Estimates for ideal, clean interfaces

the Ag₂ZnSiS₄(010)/NaRhO₂(101̄4) interface was studied in surrogate r2SCAN+rVV10, where its work of separation equals 0.95 J m⁻².
rutile-type RuO₂(100) covered by Pb(111) was studied in surrogate r2SCAN+rVV10 (remark: this method has passed no lab check, and failed one on pairs that react), where its work of separation equals 1.09 J m⁻².
Pnma NdBO3(011) on Fm-3m Ba2MgWO6(111) was studied in surrogate r2SCAN+rVV10, where its work of separation equals 1.85 J m⁻².
Within surrogate r2SCAN+rVV10, I4/mmm In(101) on P-62m Pd2Ge(10-10) is found to have a work of separation of 2.12 J m⁻².
Within surrogate r2SCAN+rVV10, the VB(010)/Ba₂Nb₅O₉(001) interface is found to have a work of separation of 4.64 J m⁻².
Within surrogate r2SCAN+rVV10, the rhombohedral Ga₂O₃(011̄2)/LaRhO₃(110) interface is found to have a work of separation of 2.15 J m⁻².
Within surrogate r2SCAN+rVV10, Zr(0001) on SrMoO3(110) (cubic perovskite structure) (remark: this method has passed no lab check, and failed one on pairs that react) is found to have a work of separation of 3.29 J m⁻².
Within surrogate r2SCAN+rVV10, the Lu(0001)/cubic CdS(100) interface (remark: this method failed a lab check: work of separation) is found to have a work of separation of 2.74 J m⁻².